Machine-learning estimates for possibly hypothetical materials.

Mn₁₅Ni₁₆Sn (Fm3̄m) was studied in ML-DFT-r2SCAN, where its plasma frequency equals 4.86 eV.
Ta6VMo5 (Immm) was studied in ML-DFT-r2SCAN, where its plasma frequency equals 4.75 eV.
Within ML-DFT-r2SCAN, FeOTe (Cmmm) is found to have a plasma frequency of 4.69 eV.
Within ML-DFT-r2SCAN, Zr₅B₂Pd (P6₃/mmc) is found to have a plasma frequency of 2.68 eV.
CaY₂₀Mg₃N₂₄ (Pm3̄m) was studied in ML-r2SCAN+rVV10, where its plasma frequency equals 2.12 eV.
TiVGaC (P3̄m1) was studied in ML-DFT-r2SCAN, where its plasma frequency equals 2.65 eV.
Within ML-DFT-r2SCAN, Np2Cr2C3 (P4mm) is found to have a plasma frequency of 1.52 eV.
Ba₃In₂Zn (Immm) was studied in ML-DFT-r2SCAN, where its plasma frequency equals 3.30 eV.